La2YAlSnS7 [P-6m2] by ML-r2SCAN => modulus of rigidity 25.3 GPa